At the ML-HSE06 hybrid DFT level, monoclinic platinum disulfide (11-1) (space group P2_1/c) (from the bulk band edges) shows an IP of 6.44 eV.
At the ML-HSE06 hybrid DFT level, the (010) surface of Rb5HoO4 (space group Pmmn) (from the bulk band edges) (remark: 4f levels left out) shows an IP of 2.66 eV.
At the ML-HSE06 hybrid DFT level, monoclinic ZrTeS2 (001) (space group P2_1/m) (from the bulk band edges) shows an IP of 5.35 eV.
According to ML-r2SCAN meta-GGA, monoclinic Ca4Sc2GaP5 (011) (space group P2_1/m) (from the bulk band edges) has an IP of 3.43 eV.
At the ML-r²SCAN+U+rVV10 level, orthorhombic Al2FeF5·H2O (100) (space group Cmcm) (from the bulk band edges) shows an IP of 7.73 eV.
At the ML-r2SCAN meta-GGA level, the (010) surface of CaSe2O7 (space group P-1) (from the bulk band edges) shows an IP of 8.98 eV.
At the ML-r2SCAN meta-GGA level, orthorhombic BaZnFe2Ge2N6 (230) (space group Pmn2_1) (from the bulk band edges) shows an IP of 4.53 eV.
At the ML-r2SCAN meta-GGA level, tetragonal EuH2SiO4 (213) (space group I-42d) (from the bulk band edges) shows an IP of 2.78 eV.
According to ML-r2SCAN meta-GGA, the (20-1) surface of Bi2O3 (space group C2/m) (from the bulk band edges) has an IP of 5.33 eV.
At the ML-HSE06 hybrid DFT level, triclinic AsTeSe (001) (space group P1) (from the bulk band edges) shows an IP of 4.97 eV.
According to ML-HSE06 hybrid DFT, orthorhombic BiTlO3 (010) (space group Pna2_1) (from the bulk band edges) has an IP of 6.56 eV.
According to ML-HSE06 hybrid DFT, trigonal RaZn3Se4 (0001) (space group P3_121) (from the bulk band edges) has an IP of 4.85 eV.
According to ML-r2SCAN meta-GGA, monoclinic BaSi(PO4)2 (20-1) (space group C2/c) (from the bulk band edges) has an IP of 8.26 eV.
At the ML-HSE06 hybrid DFT level, trigonal ZrVBr6 (0001) (space group P-31m) (from the bulk band edges) shows an IP of 6.41 eV.
According to ML-r2SCAN meta-GGA, orthorhombic CsLuF4 (041) (space group Cmcm) (from the bulk band edges) has an IP of 7.85 eV.
At the ML-r2SCAN meta-GGA level, the (10-11) surface of K3YSb2O6 (space group P-3m1) (from the bulk band edges) shows an IP of 4.09 eV.